According to ML-r²SCAN, monoclinic ZnGa₂ZrN₄ (space group Pc, #7) has an incompressibility of 173 GPa.

At the ML-r2SCAN+rVV10 level, monoclinic Ag₂SiS₃ (space group C2/c, #15) shows an isotope-pure κ_ph at T = 300 K, averaged over directions (BTE, r2SCAN) of 0.5 W m⁻¹ K⁻¹.

At the ML-r²SCAN level, Al₀.₅₉Ta₀.₄₁Ox glass (remark: a learned potential made the glass) shows a zero-frequency dielectric constant of 12.

At the ML-HSE level, the point defect C_{O} in orthorhombic YAl₃O₆ (space group Ibam, #72) (remark: further charges may be stable) shows a (0/-) level relative to the valence band maximum of 3.2 eV.

According to ML-r²SCAN, cubic Ti₂Nb₄Ga₃Co₅ (space group Fm-3m, #225) has a room-temperature resistivity of 123 μΩ-cm.

At the ML-r²SCAN level, tetragonal Ba₄MgSeS₄ (space group I4/m, #87) shows a high-frequency dielectric constant ε_∞ of 4.7.

According to ML-r2SCAN with HSE06 band edges, the Si (111)/Ti₂In₅ interface (remark: this method failed a lab check) has a Schottky barrier to the conduction band of 0.5 eV.

According to ML-r²SCAN, triclinic Ba₅Hf₂ZrSi₃O₁₇ (space group P1, #1) (remark: without LO-TO splitting) has a highest-frequency Γ mode without LO–TO splitting of 999 cm^-1.